ML-DFT (r2SCAN) predicts that TcP$_3$ (Pnma) has a static k value of 29.2. ML-DFT (r2SCAN) gives TlLiSiO$_4$ (Pnma) a static k value of 12.8. ML-r2SCAN and r2SCAN+rVV10 predicts that PtCs$_2$Cl$_4$ (P4/mmm) has a static k value of 4.35. ML-DFT (r2SCAN) gives BeScYO$_4$ (P1) a static k value of 16.2. ML-r2SCANh gives Ca6TiO8 (Fm-3m) a static k value of 14.2. ML-r2SCAN+U and HSE06 predicts that VHfF$_6$ (Fm-3m) has a static k value of 4.41. ML-DFT (r2SCAN) predicts that Zn3Ge9B36C (R3m) has a static k value of 15.4. ML-r2SCAN+U, with HSE06's ε∞ predicts that CaAsCrHfO$_6$ (Pc) has a static k value of 20.1. ML-DFT (r2SCAN) predicts that ZnCa$_3$Ge$_5$O$_{14}$ (P321) has a static k value of 17.1. ML-r2SCAN+rVV10 gives HfZrP4Se24 (P1) a static k value of 9.3. ML-r2SCANh predicts that Zn$_5$TeS$_4$ (Fmmm) has a static k value of 10.2. ML-DFT (r2SCAN) predicts that AgScS2 (P212121) has a static k value of 20.8.